Lu4S3O17 in C2/c; ML-r2SCAN; electronic contribution to the dielectric constant from r2SCAN 2.91
Ni5MgP in Fmm2; ML-r2SCAN, quasi-harmonic to first order; r²SCAN orientation-averaged coefficient of linear thermal expansion at 300 K 12.2 ppm/K
FeMn3GeTe2O12 in Cc; ML-r2SCAN+U and HSE06; optical permittivity ε_opt 4.14
NiSi64 in R-3m, substitutional Ga impurity at the Ni site (Ga_Ni); an ML model of the study of a defect (r2SCAN, against HSE06's band edges) (remark: further charges may be stable); defect formation energy for a midgap Fermi level, minimized over the allowed atomic chemical potentials 1.53 eV
amorphous silicon calcium phosphorus oxide (Si0.4Ca0.3P0.3O1.85); ML-r2SCAN with HSE06's shift (remark: a learned potential made the glass; this method failed a lab check); predicted Tauc optical gap 7.13 eV
Sn(100) on TiAl-ended Ti3AlC(001) (antiperovskite structure); ML-r2SCAN+rVV10 (remark: this method failed a lab check); W_sep 2.04 J m⁻²
ZnMgTe2P4 in I-4; ML-r2SCAN; mean linear CTE at 300 K 6.7 ppm/K
Al2AsP in P-4m2, substitutional Mg impurity at the Al site (Mg_Al); ML-r2SCAN with HSE06 band edges (remark: further charges may be stable); (0/-1) defect level above the top of the valence band 0.18 eV
SnBaO2 in Pmmn, (010)-oriented surface; ML-r2SCAN; surface energy 0.30 J m⁻²
K3BSe3 in P21/m, (100) surface; ML-r2SCAN+rVV10; surface energy 0.25 J m⁻²
HgCsI3 in Cm; ML-r2SCAN+rVV10; hole effective mass mh* 0.97 m_e
largely disordered NiSc electrode on amorphous HfO2; ML-r2SCAN (remark: a learned potential made the glass); unrelaxed work of separation 4.15 J m⁻²
Ba3SrO4 in Pm-3m; ML-r2SCAN; static k value 61.7
bilayer of AgTeBr; ML-r2SCAN+rVV10 (remark: this method failed a lab check); work of separation W_sep 0.312 J m⁻²
InxAl1−xP (x = 0.5)/Hg0.1875Zn0.5625Cd0.125Mg0.125Se heterojunction, (001) orientation, at the in-plane lattice constant of InP; ML-HSE06+SOC (remark: this method failed a lab check); ΔEc (second layer relative to the first layer) -0.50 eV
Sc3LaTe6 in P2_1/c, La on the Sc site (La_Sc), Δμ at the growth limit of lowest defect ΔHf; ML-r2SCAN+rVV10 with HSE06 band edges (remark: further charges may be stable); formation energy ΔEf with the Fermi level at the center of the bandgap 0.62 eV
Au2Ni3Sc in P6/mmm; ML-PBEsol; bulk modulus K 166 GPa
AuIn2 on ZnS(001); ML-r2SCAN with HSE06 band edges (remark: this method failed a lab check); Schottky barrier to the conduction band 1.53 eV
La2W3O12 (lanthanum(III) tungstate) in C2; ML-r2SCAN; electronic contribution to the dielectric constant from r2SCAN 3.85
TiC(100)/Mo2GaC(0001) interface; ML-r2SCAN+rVV10 (remark: this method failed a lab check); W_sep 4.19 J m⁻²
bilayer of GaNH3F3; ML-r2SCAN+rVV10 (remark: this method failed a lab check); work of separation W_sep 0.538 J m⁻²
Nb(110)/Ti-terminated Ti3SiC2(0001); ML-r2SCAN+rVV10 (remark: this method failed a lab check); W_sep 4.49 J m⁻²
amorphous Ga53Mo36Si11 oxide; ML-r2SCAN+rVV10 (remark: a learned potential made the glass); material density 4.59 g/cm^3
Mg2Au3ScS8 in C2/m, neutral Au vacancy, Au-rich; ML-r2SCAN; ΔEf 1.86 eV
Co5Cu12 in R-3m; ML-r2SCAN; E_f 0.09 eV per atom
Ga3Mo2 in P222_1; ML-r2SCAN; predicted bandgap energy 0.00 eV
Ni3SnSi2 in Imm2; ML-r2SCAN; ρ(300 K) 13.1 μΩ cm
La3In6Ni24Sb5 in P-6m2; ML-r2SCAN; plasma frequency 2.30 eV
amorphous SiO2/HfO2 with an oxide layer of 50% Po and 50% Dy; ML-r2SCAN (remark: a learned potential made the glass; this method failed a lab check; the HfO2 is largely crystalline); shift in threshold voltage -0.736 V
Yb2Mn12SnP8 in Amm2; ML-r2SCAN; plasma frequency 1.22 eV
C10H19N2O5P in P-1; ML-r2SCAN+rVV10; bulk modulus K 15.4 GPa
Cd2SiO4 (cadmium orthosilicate) in I-42m, neutral O-site vacancy (V_O), O-rich growth conditions; ML-HSE06; ΔEf 4.29 eV